compound, symmetry, case, method, remark, result
RuSi, "P2₁3, No. 198", H in an interstitial position, "an ML model of the study of a defect (r2SCAN, against HSE06's band edges)", further charges may be stable, "defect's formation energy in mid-gap, under the growth that favours it 1.54 eV"
Tb₂S₃, "Pnma, No. 62", "P substitutional on S, Δμ at the growth limit of lowest defect ΔHf", ML-r2SCAN with HSE06 band edges, further charges may be stable, formation energy with Fermi level in mid gap 0.86 eV
ordered Mg₀.₅Zn₀.₅Se, "P3m1, No. 156", "Co substitutional on Mg, Δμ at the growth limit of lowest defect ΔHf", ML-r2SCAN+rVV10 with HSE06 band edges, further charges may be stable, formation energy with Fermi level in mid gap 0.17 eV
HfSr₂O₄, "P4₂/ncm, No. 138", Au substitutional on Hf, "an ML model of the study of a defect (r2SCAN, against HSE06's band edges)", further charges may be stable, "defect's formation energy in mid-gap, under the growth that favours it 1.66 eV"
Cr₂BaTeO₈, "P2₁/c, No. 14", "N substitutional on O, Δμ at the growth limit of lowest defect ΔHf", ML-r2SCAN with HSE06 band edges, further charges may be stable, formation energy with Fermi level in mid gap 3.72 eV
Ga₂PbS₄, "Fddd, No. 70", "S vacancy defect, Δμ at the growth limit of lowest defect ΔHf", ML-r2SCAN with HSE06 band edges, further charges may be stable, formation energy with Fermi level in mid gap 1.48 eV
GaTlMgO₄, "Cmcm, No. 63", "Al substitutional on Mg, Δμ at the growth limit of lowest defect ΔHf", ML-r2SCAN with HSE06 band edges, further charges may be stable, formation energy with Fermi level in mid gap -0.48 eV
GaAgS₂, "I4̄2d, No. 122", "Cr substitutional on Ga, Δμ at the growth limit of lowest defect ΔHf", ML-r2SCAN with HSE06 band edges, further charges may be stable, formation energy with Fermi level in mid gap 1.15 eV